Estimated by a model fitted to DFT

Crystal & Method & Remark & Result \\
\hline
PtCoO$_{2}$(0001) (R-3m) covered by PaIr$_{3}$(111) (Pm-3m) & ML-r2SCAN+rVV10 & - & work of separation per unit area 5.95 J/m2 \\
BaSiO$_{3}$(001) (P2$_{1}$2$_{1}$2$_{1}$) covered by SrGa$_{4}$O$_{7}$(100) (C2/c) & ML-r2SCAN+rVV10 & - & work of separation per unit area 1.58 J/m2 \\
WC(11-20) (P-6m2) covered by CoAl(110) (Pm-3m) & ML-r2SCAN+rVV10 & - & work of separation per unit area 4.15 J/m2 \\
NbGa$_{3}$(112) (I4/mmm) covered by Cu(100) (Fm-3m) & ML-r2SCAN+rVV10 & - & work of separation per unit area 2.98 J/m2 \\
Sr$_{3}$BiN(110) (Pm-3m) covered by SrZrO$_{3}$(110) (Pm-3m) & ML-r2SCAN+rVV10 & - & work of separation per unit area 0.61 J/m2 \\
K(110)/TaC(110) interface & ML-r2SCAN+rVV10 & this method has passed no lab check, and failed one on pairs that react & interface separation energy 1.33 J/m2 \\
Y$_{3}$TaO$_{7}$(100) (C222$_{1}$) covered by Ar(110) (Fm-3m) & ML-r2SCAN+rVV10 & - & work of separation per unit area 0.2 J/m2 \\
P42/mnm Ti2N(110) on Fm-3m HfO2(111) & ML-r2SCAN+rVV10 & this method failed a lab check: work of separation & work of separation per unit area 2.17 J/m2 \\